Estimates for ideal, clean interfaces

{"compound": "P42/mnm SnO2(101) with an Imm2 Cu2SnTe3(010) overlayer", "method": "estimated r²SCAN+rVV10", "remark": "this method failed a lab check: work of separation", "work of separation (WoS) [J m⁻²]": 0.6}
{"compound": "Fd-3m Ge(110) with a Pnma SrHfO3(001) overlayer", "method": "estimated r²SCAN+rVV10", "work of separation (WoS) [J m⁻²]": 1.4}
{"compound": "Pbcn AlTaO4(010) on Cmce P(010)", "method": "estimated r²SCAN+rVV10", "work of separation (WoS) [J m⁻²]": 0.4}
{"compound": "R3m Sb2TeSe2(0001) with a P-3m1 HfTe2(0001) overlayer", "method": "estimated r²SCAN+rVV10", "remark": "this method failed a lab check: work of separation", "work of separation (WoS) [J m⁻²]": 0.3}
{"compound": "Pnma ZrPtGe(001) on R3c Ag3AsS3(11-20)", "method": "estimated r²SCAN+rVV10", "remark": "this method failed a lab check: work of separation", "work of separation (WoS) [J m⁻²]": 1.8}
{"compound": "R-3m KLaTe2(0001) with an Ibam Ba2ZnAs2(110) overlayer", "method": "estimated r²SCAN+rVV10", "work of separation (WoS) [J m⁻²]": 0.6}
{"compound": "Im-3m Ta(111) on Fm-3m LaMg3(111)", "method": "estimated r²SCAN+rVV10", "work of separation (WoS) [J m⁻²]": 2.9}
{"compound": "P42/nmc HfO2(001) with a P4/nmm LaSF(001) overlayer", "method": "estimated r²SCAN+rVV10", "work of separation (WoS) [J m⁻²]": 0.7}
{"compound": "I222 Ag2BaSnSe4(001) on R-3m Sb2Te3(0001)", "method": "estimated r²SCAN+rVV10", "work of separation (WoS) [J m⁻²]": 0.3}
{"compound": "I4/mmm K2MgH4(001) with an I41/a SrWO4(001) overlayer", "method": "estimated r²SCAN+rVV10", "work of separation (WoS) [J m⁻²]": 0.5}
{"compound": "Pnma GeSe(100) with a Fddd RuAl2(001) overlayer", "method": "estimated r²SCAN+rVV10", "work of separation (WoS) [J m⁻²]": 1}
{"compound": "Cmcm ScGe(010) on Pnma Ru2Si(100)", "method": "estimated r²SCAN+rVV10", "work of separation (WoS) [J m⁻²]": 4}
{"compound": "KTaO3(110) with a La(001) overlayer", "method": "estimated r²SCAN+rVV10", "remark": "this method failed a lab check: a work of adhesion's change between two substrates", "interfacial cleavage energy [J m⁻²]": 1.7}
{"compound": "P63/mmc Pt2Si3(0001) on Pnma BaI2(101)", "method": "estimated r²SCAN+rVV10", "remark": "this method failed a lab check: work of separation", "work of separation (WoS) [J m⁻²]": 0.5}
{"compound": "P63/mmc WSe2(0001) on I4/mmm Rb2HgO2(001)", "method": "estimated r²SCAN+rVV10", "work of separation (WoS) [J m⁻²]": 0.2}
{"compound": "P21/m ZrTe3(001) with a Fm-3m Ag(110) overlayer", "method": "estimated r²SCAN+rVV10", "work of separation (WoS) [J m⁻²]": 1.1}
{"compound": "P-6m2 WN(0001) with a Fm-3m NbN(100) overlayer", "method": "estimated r²SCAN+rVV10", "work of separation (WoS) [J m⁻²]": 4.4}
{"compound": "I4/mcm Mo5Si3(110) on R-3m RbSmO2(10-14)", "method": "estimated r²SCAN+rVV10", "remark": "this method failed a lab check: work of separation", "work of separation (WoS) [J m⁻²]": 1.3}
{"compound": "Fddd Sc2S3(001) with a P-3m1 BaMg2Sb2(0001) overlayer", "method": "estimated r²SCAN+rVV10", "work of separation (WoS) [J m⁻²]": 0.7}
{"compound": "I4/mmm HfH2(112) with a Pmmn RuB2(110) overlayer", "method": "estimated r²SCAN+rVV10", "work of separation (WoS) [J m⁻²]": 3.1}
{"compound": "P-3m1 CaZn2As2(0001) with a Fm-3m Co2MnAl(111) overlayer", "method": "estimated r²SCAN+rVV10", "remark": "this method failed a lab check: work of separation", "work of separation (WoS) [J m⁻²]": 2.8}
{"compound": "Fm-3m MgO(100) with a Ccce AuSn4(010) overlayer", "method": "estimated r²SCAN+rVV10", "remark": "this method failed a lab check: work of separation", "work of separation (WoS) [J m⁻²]": 0.4}
{"compound": "P4/mmm TaRu(101) with a Pm-3m BaMoO3(100) overlayer", "method": "estimated r²SCAN+rVV10", "work of separation (WoS) [J m⁻²]": 3.1}
{"compound": "Fm-3m NaF(100) with a Fd-3m HfMo2(100) overlayer", "method": "estimated r²SCAN+rVV10", "remark": "this method failed a lab check: work of separation", "work of separation (WoS) [J m⁻²]": 0.9}
{"compound": "P-3m1 SnS2(0001) with a Fm-3m NbN(100) overlayer", "method": "estimated r²SCAN+rVV10", "remark": "this method failed a lab check: work of separation", "work of separation (WoS) [J m⁻²]": 1.2}
{"compound": "I4/mmm TiH2(101) with a P6/mmm SrPd5(11-21) overlayer", "method": "estimated r²SCAN+rVV10", "work of separation (WoS) [J m⁻²]": 2.6}
{"compound": "Ia-3 In2O3(110) with a Fm-3m Co(110) overlayer", "method": "estimated r²SCAN+rVV10", "remark": "this method failed a lab check: work of separation", "work of separation (WoS) [J m⁻²]": 2.4}
{"compound": "P-3c1 Mg4Ta2O9(0001) with a F-43m InSb(111)A overlayer", "method": "estimated r²SCAN+rVV10", "work of separation (WoS) [J m⁻²]": 0.6}
{"compound": "Pm-3m Sr3SnO(100) with a P63/mmc Ti2GaC(0001) overlayer", "method": "estimated r²SCAN+rVV10", "work of separation (WoS) [J m⁻²]": 2.1}
{"compound": "Im-3m Na(100) with a Pm-3m ZrRh3(110) overlayer", "method": "estimated r²SCAN+rVV10", "work of separation (WoS) [J m⁻²]": 1.7}
{"compound": "Cmc21 SrBi2Ta2O9(100) with a Fm-3m Pt(100) overlayer", "method": "estimated r²SCAN+rVV10", "remark": "this method failed a lab check: work of separation", "work of separation (WoS) [J m⁻²]": 1.6}
{"compound": "Pnma Pt3Ge2(100) on C2/c NdNbO4(22-1)", "method": "estimated r²SCAN+rVV10", "remark": "this method failed a lab check: work of separation", "work of separation (WoS) [J m⁻²]": 1.2}